## monoclinic CuRb3O3 in P2_1/c, no. 14, at 300 K
ML-r2SCAN+U results
isotope-pure lattice thermal conductivity (LTC): 1.1 W m⁻¹ K⁻¹

## orthorhombic SnBa2S4 in Pnma, no. 62, at 300 K
ML-r2SCAN+rVV10 results
isotope-pure lattice thermal conductivity (LTC): 0.5 W m⁻¹ K⁻¹

## rhombohedral ScCr2Sb3Te2IrO18 in R3, no. 146, temperature: 300
ML-r2SCAN results
directionally averaged lattice thermal conductivity κl at 300 K for a monoisotopic composition (Peierls–Boltzmann equation, r2SCAN): 13 W m⁻¹ K⁻¹

## CsGaSnTe4 in P4/nbm, at 300 K
ML-r2SCAN+rVV10 results
isotope-pure lattice thermal conductivity (LTC): 1.0 W m⁻¹ K⁻¹